These calculated values have been blurred a little, so none is exact

When a single N atom replacing C paired with a single F atom replacing C at nearest-neighbour distance in 4H-SiC is calculated with approximate HSE06, the binding energy (positive if they attract) (F_C(-1) + N_C(+1) + e⁻ → F_C–N_C(-1)) is 1.88 eV.

When B on Al's site next to Li on Al's site in wurtzite AlN is calculated with approximate HSE06, the binding energy evaluated at the conduction band's bottom is 0.07 eV.

When a complex of an Y atom occupying a Hf site and a H_i interstitial in HfSiO4 in I41/amd is calculated with approximate HSE06, the ε(+1/0) measured down from the conduction band edge is 7.29 eV.

When substitutional La on the Ca sublattice next to a La_Ca substitution in fluorite CaF2 is calculated with approximate HSE06 (remark: the host may rearrange around La_Ca–La_Ca(-1); the host may rearrange around La_Ca–La_Ca(-2)), the -1/-2 transition level relative to the CBM (downward) is -0.2 eV.

When K(i)(+1) in rutile GeO2 is calculated with approximate HSE06, the migration barrier (along [0 0 1]) is 0.34 eV.

When substitutional Cl on the S sublattice next to a vacant W site in 2H-WS2 is calculated with approximate HSE06, the ε(0/-1) − E_V is 0.08 eV.

We ran approximate r2SCAN on Mn migration by the interstitial mechanism in LaAlO3 in R-3c (rhombohedral, charge +2, unpaired electrons: 3) and found that its migration barrier (in all three dimensions) is 2.88 eV.

When a Ga_In substitution next to a Zr atom occupying an In site in bixbyite In2O3 in Ia-3 is calculated with approximate HSE06, the binding energy at E_F = the conduction band's bottom is 0.14 eV.

We ran approximate HSE06 on Y on the Zr sublattice in the first coordination shell of the Al-on-Zr substitution in HfZrO4 in Pc (an ordered alloy) and found that its energy of the 0/-2 transition above the valence band top is 1.53 eV.

We ran approximate HSE06 on a nearest-neighbor pair of an O_i interstitial and aluminum on the gallium site in β-Ga2O3 and found that its binding energy of the pair in charge state +1 is 0.32 eV.

When the Cl_O-Cl_O pair in sapphire (Al2O3) is calculated with approximate HSE06 (remark: the host may rearrange around Cl_O(-1)), the pair binding energy (Cl_O(-1) + Cl_O(+1) → Cl_O–Cl_O(0)) is 1.75 eV.

When Ti on the Zr sublattice with F at an interstitial site as its nearest neighbour in m-ZrO2 is calculated with approximate HSE06 (remark: the host may rearrange around Ti_Zr–F_i(0); Ti_Zr–F_i can rearrange into a lower defect; the host may rearrange around F_i(0); F_i can rearrange into a lower defect), the pair binding energy at total charge 0 is 0.14 eV.

When a complex of tungsten at a hafnium site and a vacancy on the oxygen site in baddeleyite-type HfO2 is calculated with approximate HSE06, the +4/+3 charge-state transition energy above the VBM is 2.11 eV.

We ran approximate HSE06 on a single P atom replacing C immediately neighbouring Ge on the C sublattice in diamond and found that its equilibrium binding energy at the conduction band's bottom is -1.63 eV.

When the Sn_In-Sn_In complex in zinc-blende InP in F-43m is calculated with approximate HSE06, the binding energy (positive if they attract) (between neutral defects) is -0.79 eV.

We ran approximate HSE06 on substitutional Zr on the Y site and the Hf_Y substitutional defect on neighbouring sites in cubic Y2O3 in Ia-3 and found that its +2/+1 level relative to the VBM is 4.8 eV.